Properties predicted by machine learning for possibly hypothetical materials.

| crystal | theory | Schottky barrier height for electrons [eV] |
|---|---|---|
| interface between Rh (001) and CaMoO₄ (112) | ML-r2SCAN+rVV10 with HSE06 band edges | 1.05 |
| interface between Pd (111) and GaPO₄ (01−12) | ML-r2SCAN+rVV10 with HSE06 band edges | 2.86 |
| interface between Os (0001) and Si₂N₂O (110) | ML-r2SCAN+rVV10 with HSE06 band edges | 4.31 |
| interface between Pd (111) and KBr (110) | ML-r2SCAN+rVV10 with HSE06 band edges | 2.54 |